# Properties predicted by machine learning for real and hypothetical materials

AgZrSi<sub>2</sub>O<sub>7</sub> (C2), Va<sub>Ag</sub> migration, ion charge: 2, path: the easiest; ML-r2SCAN on a learned potential's paths; migration energy 1.49 eV
C<sub>6</sub>H<sub>16</sub>Tl<sub>2</sub>Br<sub>4</sub>N<sub>2</sub> (P2<sub>1</sub>/c); ML-r2SCAN+rVV10; estimated energy gap 3.25 eV
NaInSiO<sub>4</sub> (Pnma); ML-r²SCAN; m<sub>h</sub> 3.7 m0
La<sub>2</sub>Be<sub>4</sub>Fe<sub>3</sub>B<sub>6</sub> (R3m); ML-r²SCAN; shear modulus 104 GPa